{"formula": "AlAs1−xSbx (x = 0.9375)/InN interface on a (001) GaSb substrate", "xc": "ML-HSE06 with spin–orbit coupling", "remark": "this method failed a lab check", "barrier height for holes going from AlAs0.0625Sb0.9375 to InN [eV]": 0.4}